Machine-learning estimates, not calculations

* cubic HoHg(110) covered by orthorhombic Pd₂B(010): ML-r2SCAN+rVV10 work of separation 2.93 J/m²
* monoclinic Ga₂Se₃(010) covered by cubic ScAuSn(100): ML-r2SCAN+rVV10 work of separation 1.11 J/m²
* tetragonal ZnF₂(110) covered by cubic MgSe₂(100): ML-r2SCAN+rVV10 work of separation 1 J/m²
* hexagonal CrSi₂(101̄0) covered by cubic CdSe(110): ML-r2SCAN+rVV10 work of separation 1.59 J/m²
* cubic Li₂S(111) covered by orthorhombic InS(010): ML-r2SCAN+rVV10 work of separation 0.4 J/m²
* orthorhombic GeS(100) covered by cubic FeNi₃(111): ML-r2SCAN+rVV10 (remark: this method failed a lab check: work of separation) work of separation 1.64 J/m²
* Li(110) bonded to α-MoB-type MoB(112): ML-r2SCAN+rVV10 (remark: this method has passed no lab check, and failed one on pairs that react) work of separation 2.39 J/m²
* hexagonal Mo₂GaC(101̄0) covered by cubic HfRu(110): ML-r2SCAN+rVV10 work of separation 2.75 J/m²
* tetragonal Cu₂HgGeS₄(110) covered by monoclinic Hf₂Te(100): ML-r2SCAN+rVV10 (remark: this method failed a lab check: work of separation) work of separation 1.45 J/m²
* cubic LuIr₂(110) covered by cubic TbZn(110): ML-r2SCAN+rVV10 work of separation 4 J/m²
* cubic Ba₂MgWO₆(110) covered by cubic NaBr(100): ML-r2SCAN+rVV10 work of separation 0.49 J/m²
* rhombohedral InF₃(011̄2) covered by tetragonal Ta₅Si₃(101): ML-r2SCAN+rVV10 (remark: this method failed a lab check: work of separation) work of separation 2 J/m²